ML-r2SCAN+rVV10 predicts that amorphous Si$_{0.08}$B$_{0.613}$N$_{0.307}$:H (25 at.% H, ρ = 2.801 g/cm³) (remark: a learned potential made the glass) has a mean bond length of 1.668 Å.

ML-r2SCAN+rVV10 gives amorphous Sb–S (49 at.% Sb and 51 at.% S) (remark: a learned potential made the glass) a mean bond length of 2.566 Å.

ML-r2SCAN+rVV10 predicts that amorphous Ta92Te8 oxide (remark: a learned potential made the glass) has a mean bond length of 1.956 Å.

ML-DFT (r2SCAN) predicts that amorphous Co84Zr12W4 (remark: a learned potential made the glass) has a mean bond length of 2.606 Å.

ML-r2SCAN+rVV10 gives glassy Si–Pb–O–N (39.9 at.% Si, 1.2 at.% Pb, 14.7 at.% O and 44.2 at.% N) (remark: a learned potential made the glass) a mean bond length of 1.760 Å.

ML-r2SCAN+rVV10 gives amorphous tin indium silicon phosphorus oxide (In/(Sn+In+Si+P) = 0.21, Si/(Sn+In+Si+P) = 0.11, P/(Sn+In+Si+P) = 0.07) (remark: a learned potential made the glass) a mean bond length of 2.023 Å.

ML-r2SCAN+rVV10 predicts that amorphous SiBYON (33.7 at.% Si, 3.2 at.% B, 2.8 at.% Y, 28.4 at.% O and 32 at.% N) (remark: a learned potential made the glass) has a mean bond length of 1.745 Å.

ML-r2SCAN+rVV10 gives amorphous LaAlYON (21.7 at.% La, 17.3 at.% Al, 5.3 at.% Y, 34 at.% O and 21.7 at.% N) (remark: a learned potential made the glass) a mean bond length of 2.288 Å.

ML-r2SCAN+rVV10 predicts that amorphous As–Te–Se–S (21 at.% As, 58 at.% Te, 6 at.% Se and 15 at.% S) (remark: a learned potential made the glass) has a mean bond length of 2.618 Å.

ML-r2SCAN+rVV10 gives amorphous N85Al11La4 oxide (remark: a learned potential made the glass) a mean bond length of 1.801 Å.

ML-DFT (r2SCAN) predicts that amorphous Fe–Co–P (44 at.% Fe, 38 at.% Co and 18 at.% P) (remark: a learned potential made the glass) has a mean bond length of 2.535 Å.

ML-r2SCAN+rVV10 predicts that amorphous SiBaON (27.9 at.% Si, 10.3 at.% Ba, 53.1 at.% O and 8.7 at.% N) (remark: a learned potential made the glass) has a mean bond length of 2.132 Å.

ML-r2SCAN+rVV10 predicts that amorphous ITZO (Sn:Zn:In = 44:34:22) (remark: a learned potential made the glass) has a mean bond length of 2.070 Å.

ML-r2SCAN+rVV10 predicts that amorphous SiNbBON (21.8 at.% Si, 9.6 at.% Nb, 5.5 at.% B, 37.9 at.% O and 25.3 at.% N) (remark: a learned potential made the glass) has a mean bond length of 1.779 Å.

ML-r2SCAN+rVV10 gives amorphous lanthanum silicon titanium oxide (Si/(La+Si+Ti) = 0.27, Ti/(La+Si+Ti) = 0.04) (remark: a learned potential made the glass) a mean bond length of 2.329 Å.

ML-r2SCAN+rVV10 predicts that amorphous aluminum strontium oxide (Sr/(Al+Sr) = 0.06) (remark: a learned potential made the glass) has a mean bond length of 1.882 Å.

ML-r2SCAN+rVV10 gives amorphous titanium aluminum lanthanum oxide (Al/(Ti+Al+La) = 0.16, La/(Ti+Al+La) = 0.08) (remark: a learned potential made the glass) a mean bond length of 1.995 Å.

ML-r2SCAN+rVV10 predicts that amorphous Ga–Si–Te–Se (18 at.% Ga, 36 at.% Si, 24 at.% Te and 22 at.% Se) (remark: a learned potential made the glass) has a mean bond length of 2.460 Å.

ML-r2SCAN+rVV10 predicts that amorphous ZrAlHfON (22.9 at.% Zr, 11.3 at.% Al, 6 at.% Hf, 29.9 at.% O and 29.9 at.% N) (remark: a learned potential made the glass) has a mean bond length of 2.091 Å.

ML-r2SCAN+rVV10 predicts that amorphous aluminum sodium lanthanum oxide (Na/(Al+Na+La) = 0.29, La/(Al+Na+La) = 0.14) (remark: a learned potential made the glass) has a mean bond length of 2.116 Å.

ML-DFT (r2SCAN) gives amorphous Zr–Pt–Ti (58 at.% Zr, 38 at.% Pt and 4 at.% Ti) (remark: a learned potential made the glass) a mean bond length of 3.041 Å.

ML-r2SCAN+rVV10 predicts that amorphous aluminum hafnium silicon oxide (Hf/(Al+Hf+Si) = 0.38, Si/(Al+Hf+Si) = 0.08) (remark: a learned potential made the glass) has a mean bond length of 1.936 Å.

ML-DFT (r2SCAN) predicts that amorphous W–Al (58 at.% W and 42 at.% Al) (remark: a learned potential made the glass) has a mean bond length of 2.826 Å.

ML-r2SCAN+rVV10 gives amorphous Si71Mo29 oxynitride with 53% N (remark: a learned potential made the glass) a mean bond length of 1.852 Å.